## Bi12SnO20 (I23), point defect H_i
an ML model of the study of a defect (r2SCAN, against HSE06's band edges) results
remark: further charges may be stable
defect's formation energy in mid-gap, under the growth that favours it: 0.19 eV

## Na2Ge6O13 (C2/m), point defect H_i, optimal growth conditions for forming the defect
ML-r2SCAN with HSE06 band edges results
remark: further charges may be stable
formation energy with Fermi level in mid gap: -0.13 eV